Machine-learning estimates, not calculations

crystal  symmetry  case  method  remark  result
3C-SiC  -  Pd on the C sublattice as a nearest neighbour of the Zn-on-Si substitution  ML-HSE06  -  energy gain upon Pd_C(+2) + Zn_Si(0) → Pd_C–Zn_Si(+2) 3.12 eV
monoclinic HfO2  P21/c  Fe at a site normally held by Hf and Mo occupying one Hf site on neighbouring sites  ML-predicted HSE06  shallow levels aren't counted  E_C − ε(-1/-2) 2.02 eV